crystal & space group & method & remark & result \\
\hline
junction between SrZrO$_{3}$ and Ag$_{0.5}$K$_{0.5}$TaO$_{3}$ grown on PbSnO$_{3}$(001) & - & an ML model of a dielectric-dependent hybrid + SOC & this method failed a lab check & electron barrier from the first layer into the second -1.72 eV \\
La$_{3}$Ir$_{2}$S(110) surface & C2/c, monoclinic & an ML model of the study of adsorption in HSE06+D4 (starting from r2SCAN+rVV10's structures) & - & adsorption energy of H by HSE06+D4 -0.93 eV \\